Learned estimates of DFT results for materials that may not exist (not simulated directly).

With ML-r²SCAN, we obtain for the (331) surface of Cu2TiNb in Fm-3m a work function φ of 4.10 eV.
With ML-HSE06, we obtain for S on the Sr site (S(Sr)) in SrSb₂S₄ in Cmcm (remark: further charges may be stable) an ε(0/+) − Ev of 0.19 eV.
Calculations on amorphous Si87Mg13 oxynitride with 22% N with ML-HSE06 (remark: a learned potential made the glass) yield a predicted band gap including tail states of 4.76 eV.
With ML-r2SCAN with HSE06 band edges, we obtain for a native S interstitial (Sᵢ) in NSOF₇ in P1 (remark: further charges may be stable) an ε(-/0) − Ev of 4.46 eV.